Machine-learning estimates, not calculations

| Compound | Method | Remark | Result |
|---|---|---|---|
| Sc₂C(01-11)/IrO₂(110) interface | surrogate r2SCAN+rVV10 | - | work per unit area to separate the interface into two free surfaces 6.4 J/m2 |
| CuMnAs(001)/SrMg₂N₂(0001) interface | surrogate r2SCAN+rVV10 | this method failed a lab check: work of separation | work per unit area to separate the interface into two free surfaces 1.6 J/m2 |
| Ag₃Sn(100)/Ta₂Si(101) interface | surrogate r2SCAN+rVV10 | - | work per unit area to separate the interface into two free surfaces 2.6 J/m2 |
| HgIn(10-14)/Ti₈C₅(01-15) interface | surrogate r2SCAN+rVV10 | - | work per unit area to separate the interface into two free surfaces 2.3 J/m2 |
| P212121 ZnO2H2(001) on Pca21 HfO2(110) | surrogate r2SCAN+rVV10 | - | work per unit area to separate the interface into two free surfaces 2 J/m2 |
| CuAl₂(110)/Ta(111) interface | surrogate r2SCAN+rVV10 | - | work per unit area to separate the interface into two free surfaces 4.6 J/m2 |
| Mo₅Si₃(100)/Sr₄P₂O(001) interface | surrogate r2SCAN+rVV10 | this method failed a lab check: work of separation | work per unit area to separate the interface into two free surfaces 1.8 J/m2 |
| C2/m TiO(001) on Fm-3m Ir(111) | surrogate r2SCAN+rVV10 | - | work per unit area to separate the interface into two free surfaces 4 J/m2 |
| P63/mmc Hf(0001) on Fm-3m Co2MnGe(110) | surrogate r2SCAN+rVV10 | - | work per unit area to separate the interface into two free surfaces 4.5 J/m2 |
| Y₅Si₃(10-10)/Be(10-10) interface | surrogate r2SCAN+rVV10 | - | work per unit area to separate the interface into two free surfaces 2.8 J/m2 |
| LuMg(100)/Ta₃S₂(010) interface | surrogate r2SCAN+rVV10 | - | work per unit area to separate the interface into two free surfaces 2.2 J/m2 |
| c-BN(111)B/CaSb₂O₆(11-20) interface | surrogate r2SCAN+rVV10 | - | work per unit area to separate the interface into two free surfaces 2.8 J/m2 |
| Ta₅B₆(010)/BaHBr(001) interface | surrogate r2SCAN+rVV10 | this method failed a lab check: work of separation | work per unit area to separate the interface into two free surfaces 0.6 J/m2 |
| K₂UO₄(001)/SrAs(10-10) interface | surrogate r2SCAN+rVV10 | - | work per unit area to separate the interface into two free surfaces 0.4 J/m2 |
| Ca(100)/VB₂(10-11) interface | surrogate r2SCAN+rVV10 | - | work per unit area to separate the interface into two free surfaces 2.2 J/m2 |
| Gd₂BiO₂(101)/TiS₂(0001) interface | surrogate r2SCAN+rVV10 | this method failed a lab check: work of separation | work per unit area to separate the interface into two free surfaces 1.2 J/m2 |
| Bi(0001)/SrPd₅(10-10) interface | surrogate r2SCAN+rVV10 | - | work per unit area to separate the interface into two free surfaces 2.2 J/m2 |
| Y₂BiO₂(001)/PtGe(001) interface | surrogate r2SCAN+rVV10 | - | work per unit area to separate the interface into two free surfaces 2.8 J/m2 |
| ScGe(111)/HfGe₂(010) interface | surrogate r2SCAN+rVV10 | - | work per unit area to separate the interface into two free surfaces 2.1 J/m2 |
| CaGa₄O₇(100)/TlCl(110) interface | surrogate r2SCAN+rVV10 | - | work per unit area to separate the interface into two free surfaces 0.7 J/m2 |
| Nb₂AlC(0001)/orthorhombic CsPbBr₃(010) interface | surrogate r2SCAN+rVV10 | this method failed a lab check: work of separation | work per unit area to separate the interface into two free surfaces 2 J/m2 |
| Tb(0001)/Hf₃AlN(001) interface | surrogate r2SCAN+rVV10 | - | work per unit area to separate the interface into two free surfaces 2.9 J/m2 |
| Mo₃Te₄(10-11)/ScAlCO(01-12) interface | surrogate r2SCAN+rVV10 | this method failed a lab check: work of separation | work per unit area to separate the interface into two free surfaces 0.6 J/m2 |
| FeNi₃(111)/RhF₃(0001) interface | surrogate r2SCAN+rVV10 | this method failed a lab check: work of separation | work per unit area to separate the interface into two free surfaces 2.2 J/m2 |
| InGaO₃(11-20)/VFeSb(110) interface | surrogate r2SCAN+rVV10 | - | work per unit area to separate the interface into two free surfaces 2 J/m2 |
| BaO(100)/cubic PbTiO₃(100) interface | surrogate r2SCAN+rVV10 | - | work per unit area to separate the interface into two free surfaces 2.9 J/m2 |
| Cu3Au(111) on BeO(10−10) (wurtzite structure) | surrogate r2SCAN+rVV10 | this method failed a lab check: a work of adhesion's change between two substrates | reversible work per unit area to separate the interface into two free surfaces 0.6 J/m2 |
| InSb(111)A/BaAgSb(0001) interface | surrogate r2SCAN+rVV10 | - | work per unit area to separate the interface into two free surfaces 0.9 J/m2 |